Predictions of a model fitted to DFT for possibly hypothetical materials

When rhombohedral Ra2GdTaO6 [R-3m] is calculated with ML-PBE0 (remark: without LO-TO splitting), the highest zone-center phonon frequency is 816 cm-1.
When rhombohedral SrCaF4 [R3] is calculated with ML-HSE06 (remark: without LO-TO splitting), the highest zone-center phonon frequency is 398 cm-1.
When 1L MoSi2N4 on a Nb2CS2 electrode is calculated with ML-r2SCAN+rVV10, the unrelaxed work of separation is 0.33 J/m².
We ran ML-r2SCAN on the (100) surface of Ba3V2S8 [P4332] and found that its ionization energy is 5.24 eV.
We ran ML-r2SCAN on the (101) surface plane of tetragonal ZrGaNaSnN4 [P-421c] and found that its surface energy is 1.38 J/m2.
We ran ML-r2SCAN on Os3Hf on amorphous SiO2 (remark: a learned potential made the glass; this method failed a lab check) and found that its effective work function is 4.09 eV.
When AlAs0.0625Sb0.9375/In0.1875Al0.8125As0.3125Sb0.6875 on InAs0.8125P0.1875(001) is calculated with ML-HSE06 + SOC (remark: this method failed a lab check), the electron barrier from the first layer into the second is 0.00 eV.
We ran ML-r2SCAN on Sr7PbO8 [Fm-3m] and found that its electronic permittivity is 4.00.
When F_O in tetragonal oxovanadium(V) phosphate (VO(PO4)) [P4/n] is calculated with ML-r2SCAN+rVV10 with HSE06 band edges (remark: further charges may be stable), the transition level above valence band (+1/0) is 1.88 eV.
When tetragonal Mg6CdCoO8 [P4/mmm] is calculated with ML-r2SCAN, the mean lattice thermal conductivity with one isotope of each element at 300 K by the Boltzmann equation in r2SCAN is 14.9 W/(m K).
When tetragonal FeCuSb [P4/nmm] is calculated with ML-r2SCAN, the plasma frequency is 4.97 eV.
We ran ML-r2SCAN+U on Ba4MgZr2PtO11 [Cm] and found that its shear modulus is 69 GPa.
We ran ML-r2SCAN+U on rhombohedral MoO(OH) [R3m] and found that its mean electron effective mass is 1.18 m_e.
When amorphous Si26.3Ta3.6Y3.6Al2.5O50.6N13.4 is calculated with an ML model of a learned potential, the density is 3.34 g/cm³.
When the (11-20) surface plane of rhombohedral Mg4Tl5Sn6Bi5 [R3m] is calculated with ML-r2SCAN+rVV10, the surface energy is 0.53 J/m2.
When the (103) surface plane of tetragonal TaNi2Ru [I4/mmm] is calculated with ML-r2SCAN, the surface energy is 2.78 J/m2.
We ran ML-r2SCAN on orthorhombic Ba2Mn10Ga10Pd9 [P2221] and found that its plasma frequency is 2.22 eV.
We ran ML-r2SCAN on amorphous Pd83Al17 oxynitride with 9% N (remark: a learned potential made the glass) and found that its predicted gap with tail states is 2.08 eV.
When Ca7CuGe12O32 [Cm] is calculated with ML-r2SCAN+U, the shear modulus is 67 GPa.
We ran ML-r2SCAN on orthorhombic LaCeScPN5 [Fmmm] and found that its bulk modulus is 183 GPa.
We ran ML-r2SCAN+rVV10 on amorphous (Si0.84Sn0.16)O2 (remark: a learned potential made the glass) and found that its Young's modulus is 67 GPa.
When V_Bi⁰ in orthorhombic bismuth orthotantalate (Bi-rich conditions) is calculated with ML-r2SCAN, the formation energy is 6.86 eV.
When 1L ZrS2 on a Cu(110) electrode is calculated with ML-r2SCAN+rVV10, the unrelaxed work of separation is 1.32 J/m².
We ran an ML model of a learned potential on amorphous germanium-arsenic-tellurium-selenium (13 at.% Ge, 11 at.% As, 61 at.% Te and 15 at.% Se) and found that its density is 5.16 g/cm³.